Surrogate-model predictions

3C-SiC, vacancy-mediated vanadium diffusion on the C sublattice, 1+ charge state; estimated r²SCAN; migration barrier: 5.57 eV
wurtzite BeO, Ta diffusing interstitially, 5+ charge state; ML-estimated r²SCAN; migration barrier: 3.49 eV
θ-Al2O3, vacancy-mediated C diffusion on the Al sublattice, 2- charge state; ML-predicted r²SCAN; migration barrier: 3.35 eV
WC-type TaN, vacancy-mediated Zn diffusion on the N sublattice; ML-predicted r²SCAN; migration barrier: 4.66 eV
zinc-blende ZnTe, Cr diffusing interstitially, 3+ charge state; estimated r²SCAN; migration barrier: 1.11 eV
hexagonal La2O3, vacancy-mediated Cl diffusion on the O sublattice, 1+ charge state; ML-estimated r²SCAN; migration barrier: 2.5 eV
zinc-blende AlAs, vacancy-mediated N diffusion on the As sublattice, 1- charge state; surrogate r²SCAN; migration barrier: 2.57 eV
diamond-cubic Si, Be diffusing interstitially, neutral charge state; estimated r²SCAN; migration barrier: 0.64 eV
Y2O3 (space group Ia-3), N migration by the interstitial mechanism, bixbyite, charge +1; ML-predicted r²SCAN; migration barrier: 1.7 eV
zinc-blende ZnS, vacancy-mediated Al diffusion on the Zn sublattice, 1- charge state; estimated HSE; migration barrier: 1.73 eV
monoclinic HfO2, vacancy-mediated P diffusion on the O sublattice, 1+ charge state; estimated r²SCAN; migration barrier: 2.55 eV
diamond-cubic C, As diffusing interstitially, 1- charge state; ML-predicted r²SCAN; migration barrier: 4.15 eV